crystal & symmetry & method & result \\
\hline
GaRh$_{3}$Sc$_{2}$ & R$\bar{3}$m & ML-r2SCAN, from the Fermi surface & mean plasma frequency 4.08 eV \\
CuGa$_{5}$Te$_{8}$ & P$\bar{4}$2m & ML-HSE06 & estimated band gap 1.03 eV \\